Machine-learning estimates for real and hypothetical materials (not simulated directly):

Task: estimate the ML-r²SCAN+rVV10 with HSE06 band edges result for Tb_Ba in BaMgBiF in P4/nmm (remark: further charges may be stable; 4f levels left out).
Answer: transition level ε(+1/0) measured from the VBM 1.4 eV

Task: estimate the ML-HSE06 hybrid DFT result for Sb_Ge in Cu₂HgGeSeS₃ in Cm (remark: further charges may be stable).
Answer: transition level ε(+1/0) measured from the VBM 0.9 eV

Q: What does ML-HSE06 hybrid DFT give for Hᵢ in α-magnesium antimonide (remark: further charges may be stable)?
A: The transition level ε(+1/0) measured from the VBM is 0.3 eV.

Task: estimate the ML-r²SCAN+rVV10 with HSE06 band edges result for Teᵢ in TeMg₂As₂ in P-3m1 (remark: further charges may be stable).
Answer: transition level ε(+1/0) measured from the VBM 0.3 eV

Task: estimate the ML-DD-RSH-CAM result for As_Al in LiAlAs₂ in P-42₁m (remark: further charges may be stable).
Answer: transition level ε(+1/0) measured from the VBM 0.7 eV

Q: What does ML-r²SCAN with HSE06 band edges give for Hᵢ in Na₁₄Cd₂O₉ in P-3 (remark: further charges may be stable)?
A: The transition level ε(+1/0) measured from the VBM is 2.8 eV.

Task: estimate the ML-r²SCAN with HSE06 band edges result for Hᵢ in InAlN₂ in I-42d (remark: further charges may be stable).
Answer: transition level ε(+1/0) measured from the VBM 2.5 eV

Q: What does ML-HSE06 hybrid DFT give for Zn_Ge in Zn₂GeO₄ (zinc germanate) in Imma (remark: further charges may be stable)?
A: The transition level ε(+1/0) measured from the VBM is 0.1 eV.

Q: What does ML-r²SCAN with HSE06 band edges give for Si_Ga in Ga₇InP₈ in F-43m (remark: further charges may be stable)?
A: The transition level ε(+1/0) measured from the VBM is 2.1 eV.

Task: estimate the ML-HSE06 hybrid DFT result for Li_Co in AgCoO₂ (silver cobalt oxide) in R-3m (remark: further charges may be stable).
Answer: transition level ε(+1/0) measured from the VBM 0.2 eV

Task: estimate the ML-DD-RSH-CAM result for interstitial Mg in Mg3MoO6 in R-3 (remark: further charges may be stable).
Answer: transition level ε(+1/0) measured from the VBM 4.3 eV

Task: estimate the ML-r2SCAN meta-GGA result for Zn_Ge in GeO₂ (germania) in P4₂/mnm (remark: further charges may be stable).
Answer: transition level ε(+1/0) measured from the VBM 0.2 eV